# Learned estimates of DFT results for materials that may not exist (not calculations)

With ML-DD-RSH-CAM, we obtain for Al-site Si (Si_Al) in BaAlTaO5 (C2/c) (remark: further charges may be stable) a transition level above valence band (+1/0) of 5.9 eV.